Estimates for ideal, clean interfaces

C2/c Y2MoO6(010) on Fm-3m KF(100)
functional: ML-predicted r²SCAN+rVV10
separation work: 0.7 J/m²